Lu2MgO4 (space group Fd-3m); ML-r2SCAN0; E_f: -3.6 eV per atom
Lu2SnO4 (space group R-3); ML-r2SCAN+rVV10; E_f: -3.1 eV per atom